Co1 Ga4 V3 (Pmn21) by ML-r²SCAN -> formation energy from the elements -0.2 eV per atom